Learned estimates of DFT results for known or invented materials (not first-principles results)

ML-r2SCAN gives Mg2InSbO6 in R3 a r2SCAN band gap before spin-orbit correction of 3.1 eV.
ML-r2SCAN gives PdSnTe in R3 an ω_p,min of 1.3 eV.